Surrogate-model predictions

With estimated DFT-HSE06, we obtain for the potassium–hafnium complex (KZr–HfZr) in baddeleyite (ZrO<sub>2</sub>) a binding energy (positive if bound) for Hf<sub>Zr</sub>[0] + K<sub>Zr</sub>[-1] -> (Hf<sub>Zr</sub>–K<sub>Zr</sub>)[-1] of 0.08 eV.
With ML-predicted DFT-HSE06, we obtain for the tantalum–chlorine complex (TaAl–ClO) in alpha-Al<sub>2</sub>O<sub>3</sub> in #167 a binding energy (positive if bound) for Cl<sub>O</sub>[+1] + Ta<sub>Al</sub>[+1] -> (Cl<sub>O</sub>–Ta<sub>Al</sub>)[+2] of -0.27 eV.